Approximate values: calculated results with some random noise added.

Turning to a Σ9(221) copper bicrystal with carbon impurities occupying the boundary's interstitial positions 1 and 3 as well as its large-volume substitutional position, the approximate r2SCAN energy of segregation per defect amounts to about -1.10 eV.
The energy of segregation per defect obtained with approximate r2SCAN (VASP, on a learned potential's structure, cutoff ev: 450, mesh ang: 32) for a Σ11(113) grain boundary in Cu with C at interstitial site 1 (3-fold supercell) is about -0.43 eV.
As for the Σ5(210) CSL boundary of Cu (cell enlarged 2-fold) hosting C in interstitial cavity 2, the energy of segregation per defect with approximate r2SCAN (Ansatz, on a learned potential's structure, grain ang: 14, mesh ang: 45, relaxed ang: 9) comes out at -0.90 eV.
When the S-doped Ir Σ11(113) GB (tight substitutional site, 3× cell) is treated with approximate LDA (Quantum ESPRESSO, on a learned potential's structure), the energy of segregation per defect is about -0.30 eV.
The approximate LDA (VASP, on a learned potential's structure, mesh ang: 21, spin orbit: True) energy of segregation per defect for a Σ17(223) grain boundary in Ir with H at interstitial site 2, C at interstitial site 3, substitutional N at the loose site and substitutional P at the tight site is about -1.07 eV.
As for the Ru (10-11) grain boundary with O at interstitial site 1, the energy of segregation per defect with approximate LDA (VASP, on a learned potential's structure, mesh ang: 32) comes out at -1.3 eV.
